Estimates for ideal, clean interfaces

crystal & theory & remark & result \\
\hline
titanium (10$\bar{1}$0)/zinc hexafluorostannate (01$\bar{1}$2) & ML-predicted r2SCAN+rVV10 & this method failed a lab check: work of separation & work per unit area to separate the interface into two free surfaces 4.39 J m-2 \\
KLaTe$_2$ (0001)/disilicon dinitride oxide (100) & ML-predicted r2SCAN+rVV10 & - & work per unit area to separate the interface into two free surfaces 0.72 J m-2 \\
lanthanum scandate (100)/barium zinc fluoride (010) & ML-predicted r2SCAN+rVV10 & - & work per unit area to separate the interface into two free surfaces 1.08 J m-2 \\
vanadium (110)/gallium fluoride (01$\bar{1}$2) & ML-predicted r2SCAN+rVV10 & this method failed a lab check: work of separation & work per unit area to separate the interface into two free surfaces 2.14 J m-2 \\
zinc (0001)/MgPdF$_6$ (0001) & ML-predicted r2SCAN+rVV10 & this method failed a lab check: work of separation & work per unit area to separate the interface into two free surfaces 2.85 J m-2 \\
lithium (100)/Ti$_5$Si$_4$ (101) & ML-predicted r2SCAN+rVV10 & - & work per unit area to separate the interface into two free surfaces 2.07 J m-2 \\
Ti$_3$O (0001)/tantalum diboride (10$\bar{1}$1) & ML-predicted r2SCAN+rVV10 & - & work per unit area to separate the interface into two free surfaces 4.39 J m-2 \\
Cu$_{15}$Si$_4$ (100)/silver hexafluoroantimonate (100) & ML-predicted r2SCAN+rVV10 & this method failed a lab check: work of separation & work per unit area to separate the interface into two free surfaces 1.54 J m-2 \\
monoclinic bismuth vanadate (11$\bar{1}$)/boron arsenide (110) & ML-predicted r2SCAN+rVV10 & - & work per unit area to separate the interface into two free surfaces 1.22 J m-2 \\
hexagonal niobium nitride (10$\bar{1}$2)/PtSn (10$\bar{1}$0) & ML-predicted r2SCAN+rVV10 & - & work per unit area to separate the interface into two free surfaces 2.91 J m-2 \\
gallium(II) sulfide (0001)/V$_2$MoO$_8$ (010) & ML-predicted r2SCAN+rVV10 & - & work per unit area to separate the interface into two free surfaces 0.26 J m-2 \\
cubic lanthanum (100)/lanthanum niobate (110) & ML-predicted r2SCAN+rVV10 & this method failed a lab check: work of separation & work per unit area to separate the interface into two free surfaces 1.23 J m-2 \\
gold (110)/lanthanum scandate (001) & ML-predicted r2SCAN+rVV10 & this method failed a lab check: work of separation & work per unit area to separate the interface into two free surfaces 1.15 J m-2 \\
niobium arsenide (103)/trigonal lanthanum oxide (0001) & ML-predicted r2SCAN+rVV10 & this method failed a lab check: work of separation & work per unit area to separate the interface into two free surfaces 1.39 J m-2 \\
TmAu (111)/MgBe$_2$N$_2$ (0001) & ML-predicted r2SCAN+rVV10 & this method failed a lab check: work of separation & work per unit area to separate the interface into two free surfaces 1.29 J m-2 \\
Fm-3m Al(100) on P-3m1 Ag2F(10-10) & ML-predicted r2SCAN+rVV10 & - & work per unit area to separate the interface into two free surfaces 2.34 J m-2 \\
Nb$_2$Se (001)/Sr$_3$GeO (010) & ML-predicted r2SCAN+rVV10 & this method failed a lab check: work of separation & work per unit area to separate the interface into two free surfaces 1.17 J m-2 \\
C-terminated Ti$_3$AlC (111) covered by nickel monoaluminide (110) & ML-predicted r2SCAN+rVV10 & this method has passed no lab check, and failed one on pairs that react & reversible work per unit area to separate the interface into two free surfaces 3.67 J m-2 \\
WSi-terminated pentatungsten trisilicide (110) covered by nickel (001) & ML-predicted r2SCAN+rVV10 & this method has passed no lab check, and failed one on pairs that react & reversible work per unit area to separate the interface into two free surfaces 4.97 J m-2 \\
Zr$_2$InN (0001)/Pd$_2$B (101) & ML-predicted r2SCAN+rVV10 & - & work per unit area to separate the interface into two free surfaces 4.48 J m-2 \\
Zr$_5$Si$_3$ (10$\bar{1}$0)/zirconium oxysulfide (110) & ML-predicted r2SCAN+rVV10 & this method failed a lab check: work of separation & work per unit area to separate the interface into two free surfaces 2.56 J m-2 \\
Nb$_4$AlC$_3$ (0001)/BaMoO$_3$ (111) & ML-predicted r2SCAN+rVV10 & - & work per unit area to separate the interface into two free surfaces 2.98 J m-2 \\
zirconium trialuminide (101)/VFeSb (110) & ML-predicted r2SCAN+rVV10 & this method failed a lab check: work of separation & work per unit area to separate the interface into two free surfaces 2.84 J m-2 \\
YbPd (110)/samarium oxysulfide (0001) & ML-predicted r2SCAN+rVV10 & this method failed a lab check: work of separation & work per unit area to separate the interface into two free surfaces 1.32 J m-2 \\
SrMg (110)/Nb$_3$Al$_2$C (100) & ML-predicted r2SCAN+rVV10 & - & work per unit area to separate the interface into two free surfaces 2.18 J m-2 \\
osmium (10$\bar{1}$1)/FeNi$_3$ (100) & ML-predicted r2SCAN+rVV10 & - & work per unit area to separate the interface into two free surfaces 6 J m-2 \\
Co$_2$MnSi (110)/Ba$_3$P$_{14}$ (010) & ML-predicted r2SCAN+rVV10 & this method failed a lab check: work of separation & work per unit area to separate the interface into two free surfaces 1.65 J m-2 \\
P6/mmm YSi2(10-10) on I-42d ZnSiAs2(100) & ML-predicted r2SCAN+rVV10 & this method failed a lab check: work of separation & work per unit area to separate the interface into two free surfaces 1.52 J m-2 \\
aluminum (111)/titanium nitride (100) & ML-predicted r2SCAN+rVV10 & - & work per unit area to separate the interface into two free surfaces 1.2 J m-2 \\
tungsten carbide (10$\bar{1}$1)/nickel (111) & ML-predicted r2SCAN+rVV10 & - & work per unit area to separate the interface into two free surfaces 4.63 J m-2 \\
cadmium (10$\bar{1}$1)/Rb$_2$P$_3$ (111) & ML-predicted r2SCAN+rVV10 & this method failed a lab check: work of separation & work per unit area to separate the interface into two free surfaces 0.53 J m-2 \\
KTbS$_2$ (10$\bar{1}$1)/CaZn$_2$P$_2$ (10$\bar{1}$1) & ML-predicted r2SCAN+rVV10 & - & work per unit area to separate the interface into two free surfaces 0.67 J m-2 \\